Estimates for ideal, clean interfaces

crystal; method; remark; result
holmium monotelluride (100) (Fm3̄m)/Ca₃SnO(100) (Pm3̄m) interface; ML-predicted r²SCAN+rVV10; this method failed a lab check: work of separation; ideal work of separation (W_sep) 0.84 J m⁻²
MgPd(110) (Pm3̄m)/HoMg(110) (Pm3̄m) interface; ML-predicted r²SCAN+rVV10; -; ideal work of separation (W_sep) 2.3 J m⁻²
ScNi₂(111) (Fd3̄m)/gallium arsenide (111)A (F4̄3m) interface; ML-predicted r²SCAN+rVV10; this method failed a lab check: work of separation; ideal work of separation (W_sep) 2.69 J m⁻²
P63/mmc Hf(0001) on P6/mmm NbAu2(11-20); ML-predicted r²SCAN+rVV10; -; ideal work of separation (W_sep) 4.41 J m⁻²
orthorhombic perovskite-type yttrium orthoaluminate (010) covered by titanium(0001); ML-predicted r²SCAN+rVV10; this method failed a lab check: a work of adhesion's change between two substrates; separation work 3.45 J m⁻²
Pnma BaI2(001) on F-43m InSb(111)A; ML-predicted r²SCAN+rVV10; -; ideal work of separation (W_sep) 0.35 J m⁻²
barium tungstate (101) (I4₁/a)/strontium molybdate (001) (I4₁/a) interface; ML-predicted r²SCAN+rVV10; -; ideal work of separation (W_sep) 0.54 J m⁻²
Pm-3m LaSn3(110) on P42/n Nb3Si(100); ML-predicted r²SCAN+rVV10; -; ideal work of separation (W_sep) 2.72 J m⁻²
Bi₂GeO₅(100) (Cmc2₁)/strontium bismuth tantalate (100) (Cmc2₁) interface; ML-predicted r²SCAN+rVV10; -; ideal work of separation (W_sep) 2.33 J m⁻²
tungsten carbide (101̄0) (P6̄m2)/diyttrium carbide (101̄4) (R3̄m) interface; ML-predicted r²SCAN+rVV10; -; ideal work of separation (W_sep) 3.19 J m⁻²
CuAl(112̄) (C2/m)/tantalum(100) (Im3̄m) interface; ML-predicted r²SCAN+rVV10; -; ideal work of separation (W_sep) 3.86 J m⁻²
I41md TaP(101) on F-43m ErNiSb(110); ML-predicted r²SCAN+rVV10; this method failed a lab check: work of separation; ideal work of separation (W_sep) 2.62 J m⁻²
barium peroxide (001) (I4/mmm)/barium stannate (100) (Pm3̄m) interface; ML-predicted r²SCAN+rVV10; -; ideal work of separation (W_sep) 0.77 J m⁻²
platinum(110) (Fm3̄m)/BST50(100) (I4mm) [perovskite (110)] interface; ML-predicted r²SCAN+rVV10; this method failed a lab check: work of separation; ideal work of separation (W_sep) 1.71 J m⁻²
P63/mmc Tl(0001) on Pm-3m TlBr(100); ML-predicted r²SCAN+rVV10; this method failed a lab check: work of separation; ideal work of separation (W_sep) 0.34 J m⁻²
Fm-3m SrF2(110) on Pn-3m Ag2O(110); ML-predicted r²SCAN+rVV10; -; ideal work of separation (W_sep) 0.81 J m⁻²
dicalcium silicide (001) (Pnma)/strontium metavanadate (001) (Pnma) interface; ML-predicted r²SCAN+rVV10; -; ideal work of separation (W_sep) 1.12 J m⁻²
Pd₂B(110) (Pnnm)/lead titanate (100) (P4mm) interface; ML-predicted r²SCAN+rVV10; this method failed a lab check: work of separation; ideal work of separation (W_sep) 1.19 J m⁻²
MnIr(110) (P4/mmm)/iron(II,III) oxide (100) (Fd3̄m) interface; ML-predicted r²SCAN+rVV10; -; ideal work of separation (W_sep) 2.77 J m⁻²
LuIr₂(111) (Fd3̄m)/LaRu₂(111) (Fd3̄m) interface; ML-predicted r²SCAN+rVV10; -; ideal work of separation (W_sep) 4.04 J m⁻²
Cu₃Al(100) (Pmmn)/dinickel boride (101) (I4/mcm) interface; ML-predicted r²SCAN+rVV10; -; ideal work of separation (W_sep) 3.62 J m⁻²
P3221 SiO2(01-11) on Pm-3m RbAu(110); ML-predicted r²SCAN+rVV10; -; ideal work of separation (W_sep) 1.24 J m⁻²
P63/mmc Cd(0001) on P63/mmc Pm(0001); ML-predicted r²SCAN+rVV10; -; ideal work of separation (W_sep) 1.82 J m⁻²
P213 PdGa(100) on P212121 ZnO2H2(101); ML-predicted r²SCAN+rVV10; this method failed a lab check: work of separation; ideal work of separation (W_sep) 0.69 J m⁻²
thorium diselenide (100) (Pnma)/phosphorus(010) (Cmce) interface; ML-predicted r²SCAN+rVV10; -; ideal work of separation (W_sep) 0.2 J m⁻²
cuprous oxide (111) (Pn3̄m)/boron suboxide (101̄1) (R3̄m) interface; ML-predicted r²SCAN+rVV10; -; ideal work of separation (W_sep) 2.6 J m⁻²
F-43m ScPtSb(110) on P42/mnm MgF2(100); ML-predicted r²SCAN+rVV10; -; ideal work of separation (W_sep) 0.56 J m⁻²
Ti-ended orthorhombic perovskite-type calcium titanate (010) covered by tin(100); ML-predicted r²SCAN+rVV10; this method failed a lab check: a work of adhesion's change between two substrates; separation work 0.56 J m⁻²
silver(110) (Fm3̄m)/chromium(110) (Im3̄m) interface; ML-predicted r²SCAN+rVV10; -; ideal work of separation (W_sep) 2.88 J m⁻²
Fddd SrN6(001) on Fm-3m MgO(100); ML-predicted r²SCAN+rVV10; -; ideal work of separation (W_sep) 0.51 J m⁻²
Fm-3m LiBr(100) on R-3c PrAlO3(01-12); ML-predicted r²SCAN+rVV10; -; ideal work of separation (W_sep) 0.77 J m⁻²
Im-3m V(110) on Cmcm ZrSi2(001); ML-predicted r²SCAN+rVV10; -; ideal work of separation (W_sep) 3.89 J m⁻²